Calculated results with some random noise added

Crystal	Space group	Case	Functional	Result
beta-Ga2O3	C2/m	first-neighbour pair formed by one In atom in place of a host Ga atom and the Si_Ga substitutional defect	approximate HSE06	binding energy (positive if they attract) (Fermi level at the host's own trapped hole's level) -0.08 eV
zinc-blende GaAs	-	Be at a site normally held by Ga immediately neighbouring one Cu atom in place of a host Ga atom	approximate HSE06	association energy for Be_Ga(-1) + Cu_Ga(0) + h⁺ → Be_Ga–Cu_Ga(0) 0.14 eV